## crystalline Ti3WN4 on HfSiO4
ML-DFT (r2SCAN) results
remark: a learned potential made the glass
unrelaxed work of adhesion: 1.1 J m⁻²

## Nb3Ba on Al2O3
ML-DFT (r2SCAN) results
remark: a learned potential made the glass
unrelaxed work of adhesion: 1.9 J m⁻²